Machine-learning estimates, not calculations

Within ML-r2SCAN+rVV10, a cubic ZnAl2O4 (100)/cubic Cu3TaSe4 (100) stack is found to have a work per unit area to separate the interface into two free surfaces of 0.8 J/m².

a cubic ScPtSb (110)/monoclinic ZrSe3 (001) stack was studied in ML-r2SCAN+rVV10, where its work per unit area to separate the interface into two free surfaces equals 1 J/m².

an orthorhombic LaGaO3 (100)/cubic Si (110) stack was studied in ML-r2SCAN+rVV10, where its work per unit area to separate the interface into two free surfaces equals 2.03 J/m².

a tetragonal Si3Ge (112) [diamond structure (110)]/orthorhombic P (010) stack was studied in ML-r2SCAN+rVV10, where its work per unit area to separate the interface into two free surfaces equals 0.64 J/m².

a tetragonal ZnSnP2 (100)/β-K2SO4 (001) stack was studied in ML-r2SCAN+rVV10, where its work per unit area to separate the interface into two free surfaces equals 0.17 J/m².

Within ML-r2SCAN+rVV10, R-3m Bi3Se4(0001) on R-3 BiI3(01-12) (remark: this method failed a lab check: work of separation) is found to have a work per unit area to separate the interface into two free surfaces of 0.2 J/m².

Within ML-r2SCAN+rVV10, a tetragonal MoO2 (100)/tetragonal Sn (110) stack is found to have a work per unit area to separate the interface into two free surfaces of 0.62 J/m².

a hexagonal Nd (0001)/rhombohedral YI3 (0001) stack was studied in ML-r2SCAN+rVV10 (remark: this method failed a lab check: work of separation), where its work per unit area to separate the interface into two free surfaces equals 0.64 J/m².

Within ML-r2SCAN+rVV10, a tetragonal TmOI (001)/orthorhombic FeP2 (101) stack is found to have a work per unit area to separate the interface into two free surfaces of 0.63 J/m².

Within ML-r2SCAN+rVV10, CuAl2-structured W2B (101) covered by Cu (001) (remark: this method has passed no lab check, and failed one on pairs that react) is found to have a reversible work per unit area to separate the interface into two free surfaces of 4.01 J/m².

a tetragonal Ti5Se4 (110)/trigonal BaMg2P2 (10-11) stack was studied in ML-r2SCAN+rVV10 (remark: this method failed a lab check: work of separation), where its work per unit area to separate the interface into two free surfaces equals 0.78 J/m².

a fcc Al (100)/cubic LaN (100) stack was studied in ML-r2SCAN+rVV10 (remark: this method failed a lab check: work of separation), where its work per unit area to separate the interface into two free surfaces equals 1.36 J/m².

a tetragonal MoO2 (101)/CsCl-type HoHg (110) stack was studied in ML-r2SCAN+rVV10, where its work per unit area to separate the interface into two free surfaces equals 2.97 J/m².

Within ML-r2SCAN+rVV10, a hexagonal Cd (10-10)/rhombohedral RbLuO2 (10-14) stack (remark: this method failed a lab check: work of separation) is found to have a work per unit area to separate the interface into two free surfaces of 0.61 J/m².

Fddd TiGe2(010) on C2/m In2Ge2O7(010) was studied in ML-r2SCAN+rVV10 (remark: this method failed a lab check: work of separation), where its work per unit area to separate the interface into two free surfaces equals 1.54 J/m².

Within ML-r2SCAN+rVV10, R-3c AlF3(0001) on Fm-3m Na2S(111) is found to have a work per unit area to separate the interface into two free surfaces of 0.48 J/m².

Within ML-r2SCAN+rVV10, a tetragonal BaSe3 (100)/trigonal Li2CeP2 (10-11) stack is found to have a work per unit area to separate the interface into two free surfaces of 0.8 J/m².

Within ML-r2SCAN+rVV10, P6322 Ni3N(0001) on P-3m1 Ta2C(0001) is found to have a work per unit area to separate the interface into two free surfaces of 5.77 J/m².

a hexagonal TaB2 (0001)/tetragonal Cr5B3 (112) stack was studied in ML-r2SCAN+rVV10, where its work per unit area to separate the interface into two free surfaces equals 5.54 J/m².

Within ML-r2SCAN+rVV10, a tetragonal WSi2 (001)/trigonal Se (10-10) stack (remark: this method failed a lab check: work of separation) is found to have a work per unit area to separate the interface into two free surfaces of 1.32 J/m².

a ZrSi2-type HfGe2 (010)/hexagonal GaN (10-10) stack was studied in ML-r2SCAN+rVV10 (remark: this method failed a lab check: work of separation), where its work per unit area to separate the interface into two free surfaces equals 2.11 J/m².

a half-Heusler ThNiSn (110)/orthorhombic Ca3GeO (121) stack was studied in ML-r2SCAN+rVV10, where its work per unit area to separate the interface into two free surfaces equals 1.71 J/m².

Within ML-r2SCAN+rVV10, a cubic AlP (100)/cubic Cu3TaSe4 (100) stack is found to have a work per unit area to separate the interface into two free surfaces of 0.96 J/m².

a hexagonal Dy (10-10)/TaN (11-20) [P-6m2] stack was studied in ML-r2SCAN+rVV10, where its work per unit area to separate the interface into two free surfaces equals 3.53 J/m².

Within ML-r2SCAN+rVV10, a fcc Pb (111)/orthorhombic TcP3 (100) stack (remark: this method failed a lab check: work of separation) is found to have a work per unit area to separate the interface into two free surfaces of 1.25 J/m².

a cubic VN (100)/cubic TmMg (100) stack was studied in ML-r2SCAN+rVV10, where its work per unit area to separate the interface into two free surfaces equals 2.6 J/m².

Within ML-r2SCAN+rVV10, a cubic Cs2TeBr6 (111)/cubic ZnSe (111)B stack is found to have a work per unit area to separate the interface into two free surfaces of 0.41 J/m².

Within ML-r2SCAN+rVV10, a cubic CoGa (110)/orthorhombic Ag2SO4 (011) stack (remark: this method failed a lab check: work of separation) is found to have a work per unit area to separate the interface into two free surfaces of 1.41 J/m².

a CsCl-type YbIn (110)/bcc Cs (100) stack was studied in ML-r2SCAN+rVV10, where its work per unit area to separate the interface into two free surfaces equals 0.54 J/m².

Fm-3m ZrN(100) on P6/mmm NbB2(11-20) was studied in ML-r2SCAN+rVV10, where its work per unit area to separate the interface into two free surfaces equals 3.28 J/m².

an orthorhombic Y4C5 (010)/TiO2 (101) [I4_1/amd] stack was studied in ML-r2SCAN+rVV10 (remark: this method failed a lab check: work of separation), where its work per unit area to separate the interface into two free surfaces equals 2.31 J/m².

Within ML-r2SCAN+rVV10, P63/mcm Mn5Ge3(10-10) on Fd-3m Ge(110) (remark: this method failed a lab check: work of separation) is found to have a work per unit area to separate the interface into two free surfaces of 1.99 J/m².